Machine-learning estimates, not calculations

| Formula | Case | Method | Result |
|---|---|---|---|
| θ-Al2O3 | +2 state of interstitial Cu atoms | ML-estimated HSE06 | migration enthalpy 0.5 eV |
| 4H-SiC | nearest-neighbor pair of a C interstitial and In on the Si site | surrogate HSE06 | binding energy associated with In_Si(-1) + C_i(-1) → In_Si–C_i(-2) -0.28 eV |